All values below are estimates from a machine-learned model of what the named method would give, not calculations or measurements. Some random noise has been added.

The ML-r2SCAN+rVV10 film-substrate work of separation (including relaxation, with the impurity remaining on the surface where it is more stable) for GaN(10-10) (wurtzite structure) covered first with 3.0 atoms/nm² of O and then with Ir(111) (remark: this method failed its lab check) is 1.3 J/m².
If ML-r2SCAN is used for Sb(0001) bonded to B-ended ZrB2(0001) (aluminium diboride structure) with 6.7 atoms of Mn per square nanometre in between (remark: not checked against measurements), the resulting relaxed work of adhesion is 1.4 J/m².
With exchange and correlation described by ML-r2SCAN, the interfacial segregation energy (energy at the preferred interface site, taking the semiconductor interior as zero) for Sn substituting for Si placed at the HfSi-on-SiGe(110) interface (remark: an idealized interface) is -0.31 eV.
For the F-on-Si substitution directly beside the O_i defect in SiGe, ordered as zinc blende (the real alloy is random), the binding energy (cost of moving the two defects far apart, all species neutral) expected from ML-HSE06 is 1.9 eV.
Entry for the first-neighbour pair formed by Sn occupying one W site and Mg substituting for W in WS2 (P63/mmc): ML-HSE06 association energy (energy released on pairing, with all species neutral) = about 0.54 eV.
What does ML-HSE06 give for the pairing energy (isolated neutral defects minus neutral pair, positive if bound) of W at a site normally held by Ge with the Fe-on-Ge substitution as its nearest neighbour in SiGe (F-43m)? 0.09 eV.
The short answer is that the ML-r2SCAN interfacial work of separation (both surfaces relaxed, impurity retained by the one that binds it more strongly) for Mo(110) on anti-anatase-type Mo2N(001) with C at 3/4 monolayer coverage between them (remark: not checked against measurements) is about 2.50 J/m2.
We report the ML-r2SCAN segregation energy (best interface site versus semiconductor bulk, negative values favour pile-up) for substitutional C on the Ge site at the Zr2Si/Ge(111) interface (remark: an idealized interface) as -1.8 eV.
For Au(001) bonded to rhombohedral MoB2-type MoB2(10-14) with O at an areal density of 5.7 nm^-2 in between (remark: not checked against measurements), the ML-r2SCAN relaxed interfacial work of separation is 0.7 J/m².
Entry for an extra Ti atom between lattice sites attached to a monovacancy with three Zn substituted in its first shell in silicon: ML-HSE06 capture energy (drop in energy on adding one neutral interstitial to the neutral cluster) = 2.06 eV.
Q: What is the ML-r2SCAN minimum segregation energy (interface minus semiconductor interior, at the most favourable site) for Sb on the Si sublattice sitting between the amorphous La0.8Si0.2O1.6 film and the Si(001) surface (remark: an idealized interface; a learned potential made the glass)? A: 0.06 eV.
With the ML-r2SCAN functional, the dopant segregation energy (positive if the dopant prefers the semiconductor interior to every interface site) for an interface between TaC (rock salt) and Si(001) containing one In atom in place of a host Si atom (remark: an idealized interface) works out to -1.2 eV.
Entry for the nearest-neighbour configuration of the V_O defect and vanadium at a site normally held by Si in Si2N2O: ML-HSE06 complex binding energy (sum of the two neutral formation energies minus that of the neutral pair) = about 0.95 eV.
[ML-HSE06] The neutral complex binding energy for diamond containing Zr at an interstitial site and O occupying one C site as nearest neighbours is 7.3 eV.
For a complex of substitutional Sr on the Ge site and one Sc atom in place of a host Ge atom at nearest-neighbour separation in SiGe, ML-HSE06 gives the pair binding energy (energy of the isolated neutral defects minus that of the neutral pair) as about 1.2 eV.
We consider V3Si on Ge(110) with a substitutional As atom at the interface (remark: an idealized interface), for which the ML-r2SCAN dopant segregation energy is -1.56 eV.
The ML-HSE06 value of the defect-defect binding energy for the Sr_Ge substitutional defect and Ca occupying one Si site in adjacent positions in the SiGe lattice (remark: all defects neutral) is about 2.6 eV.
